Rough figures, taken from calculations and perturbed at random.

As for Be substituting for Al, Ga or In at the In0.5Al0.5P/In0.5Ga0.5P(001) interface (1.55 x 10^14 cm^-2), the segregation energy (from the interior of In0.5Ga0.5P) with approximate HSE06 comes out at about 0.06 eV.
As for Li as an interstitial at the interface of Si0.75Ge0.25 on Si(110) (1.19×10¹⁴ per cm²) (remark: the alloy is an ordered stand-in), the segregation energy (from the interior of Si) with approximate HSE06 comes out at about 0.01 eV.
The segregation energy (from the interior of Al0.25Ga0.75N) obtained with approximate r²SCAN for substitutional B on the Al or Ga site at the Al0.25Ga0.75N/GaN(0001) heterointerface (2.85 x 10^14 cm^-2) is about 0.1 eV.
With the approximate r²SCAN functional, the segregation energy (from the interior of GaAs) for Mn in place of Al or Ga at the interface of Al0.5Ga0.5As on GaAs(001) (1.56×10¹⁴ per cm²) works out to 0.00 eV.
Entry for substitutional Se on Ge or Si sites at the Si0.5Ge0.5/Si(111) interface (1.95 x 10^14 cm^-2) (remark: the alloy is an ordered stand-in): approximate r²SCAN segregation energy (from the interior of Si0.5Ge0.5) = -0.04 eV.
For Be in place of Ga at the interface of InAs on GaSb(001) (1.33×10¹⁴ per cm²), we find the approximate r²SCAN segregation energy (from the interior of GaSb) to be -0.01 eV.
Using approximate HSE06, we find that the segregation energy (from the interior of Al0.25Ga0.75N) for substitutional Sc on the Al or Ga site at the Al0.25Ga0.75N/GaN(0001) heterointerface (2.85 x 10^14 cm^-2) is 0.02 eV.
Within the approximate r²SCAN approximation, the segregation energy (from the interior of Al0.5Ga0.5As) for substitutional Zn on the Al or Ga site at the Al0.5Ga0.5As/GaAs(001) heterointerface (1.56 x 10^14 cm^-2) takes the value -0.1 eV.
Here the segregation energy (from the interior of Si) for O as an interstitial at the interface of GaP on Si(001) (1.69×10¹⁴ per cm²) is given by approximate HSE06 as about -0.18 eV.
System: substitutional Al on the Ga or In site at the In0.25Ga0.75As/GaAs(001) heterointerface (0.78 x 10^14 cm^-2); functional: approximate r²SCAN; segregation energy (from the interior of In0.25Ga0.75As): about 0.03 eV.
As for Mg in place of Al or Ga at the interface of AlAs on GaAs(001) (0.78×10¹⁴ per cm²), the segregation energy (from the interior of GaAs) with approximate r²SCAN comes out at about 0.00 eV.
